Predictions of a model fitted to DFT for possibly hypothetical materials:

When amorphous Sm0.9B0.1O1.5 on Si is calculated with ML-r²SCAN with hybrid band edges (remark: a learned potential made the glass; this method failed a lab check; 4f levels left out), the conduction band offset (CBO, barrier for electrons) is 1.7 eV.

We ran ML-LDA on NbIn₂Ni₁₁P₄ (P4/mmm, tetragonal) and found that its E_f is -0.5 eV/atom.

We ran ML-r²SCAN with hybrid band edges on ML MoSe₂ covered by a-Be₀.₈Si₀.₂O₁.₂ (remark: a learned potential made the glass; this method failed a lab check) and found that its conduction band offset (CBO, barrier for electrons) is 3.0 eV.

We ran ML-r²SCAN with hybrid band edges on amorphous Sr2Ta2O7 on GaN (remark: a learned potential made the glass; this method failed a lab check) and found that its conduction band offset (CBO, barrier for electrons) is 1.9 eV.